Estimates, from a fitted model

Columns: ML-estimated band gap [electron volts]; ML-estimated volume modulus [GPa]; ML-estimated Debye temperature [K]
BaHf0.75Sn0.25O3 5.0 164 470
Cs3SbTe3 (P213) 1.7 10.8 105
tetragonal Cu2ZnSn0.26Ge0.74S4 (I-4, no. 82) 1.9 80 334
K0.25Rb0.75FeGeO4 2.9 52 330
BiO8RbS2 4.0 35.3 286
Br4Hg3O2Zn 2.5 25.2 121
Sr0.75Ca0.25Te 3.5 38.2 212
Ba2O18P4Se3 5.3 42.0 330
cubic GeRb8Se6 (F-43m, no. 216) 2.1 17.3 145
MgS0.1O0.9 6.4 144 847
CuIn0.97Ga0.03Se2 1.0 56 225
Cs19Ti19Hg7C4Se19N4 0.9 31.2 162
Br6Rb2Ru 1.5 14.0 121
trigonal Te0.9O0.1 (P3221, no. 154) 0.62 20.1 152
Br6K2Ru 1.6 15.5 130
In1.4Ga0.6S3 2.6 44.6 249
O9SbSm3Te 3.8 119 360
ZnSe0.36S0.64 3.1 74 310
Zn0.9Fe0.1S 3.0 75 334
Y2Se2.4O0.6 2.2 75 272
Ga2GeNa2O6 4.5 67 408
Br2Cl2H8N2Zn 5.1 16.8 235
Li2La4O7 5.0 104 391
monoclinic Al4As4Br16Hg11 (C2/m, no. 12) 2.3 17.4 121
CuSe2Y 1.8 55 235
YbMn0.92Mg0.08O3 1.5 176 454
K2PdCl3.76Br0.24 1.8 14.6 187
Sn0.7Co0.3O2 2.0 189 506
Ga2SeSr2Te4 1.3 32.2 184
Ag3SBr0.57I0.43 1.0 44.3 141
Se11Tl4V2 1.1 23.0 137
As4Ga4HgS 1.1 71 278